Estimated by a model fitted to DFT

{"compound": "tetragonal ZrS (001) deposited on cubic TiNiSn (100)", "method": "surrogate r²SCAN+rVV10", "remark": "this method failed a lab check: work of separation", "work of separation W_sep [J m-2]": 1.58}